Learned estimates of DFT results for materials that may not exist (not first-principles results):

formula; symmetry; method; result
LaPd2GeS5; Cmc21; ML-r2SCAN+rVV10; ratio of bulk to shear moduli (K/G) 2.74
Ca-Cu-Zn compound Ca5Cu6Zn; Immm; ML-r2SCAN meta-GGA; magnetic moment per atom 0.001 μ_B/atom